BiTeBr (#186); ML-r2SCAN+rVV10; phonon free energy at 200 K: -29.0 meV per atom
HgSe2 (P63/mmc); ML-r2SCAN+rVV10; phonon free energy at 200 K: -26.8 meV per atom
Fe₂NbTaCa₂Ba₂O₁₂ (#14); ML-r2SCAN+U; phonon free energy at 200 K: 46.2 meV per atom
Mn₃Na₄Si₂₄C (#221); ML-r2SCAN meta-GGA; phonon free energy at 200 K: 40.0 meV per atom
KClH₂SO₃ (#14); ML-r2SCAN meta-GGA; phonon free energy at 200 K: 108.2 meV per atom
MgCu₂SiS₄ (#31); ML-r2SCAN meta-GGA; phonon free energy at 200 K: 28.3 meV per atom
ZnGeAs (Pnma); ML-r2SCAN+rVV10; phonon free energy at 200 K: 2.7 meV per atom
ZnRa₂Si₂O₇ (#113); ML-r2SCAN meta-GGA; phonon free energy at 200 K: 58.7 meV per atom
BeMgO₂ (#33); ML-r2SCAN meta-GGA; phonon free energy at 200 K: 89.5 meV per atom
FeBrF₆ (#4); ML-r2SCAN+rVV10; phonon free energy at 200 K: 33.2 meV per atom
MnPt₂Sc (#63); ML-r2SCAN meta-GGA; phonon free energy at 200 K: -0.4 meV per atom
AlZn₂LiTe₄ (#121); ML-r2SCAN+rVV10; phonon free energy at 200 K: -0.3 meV per atom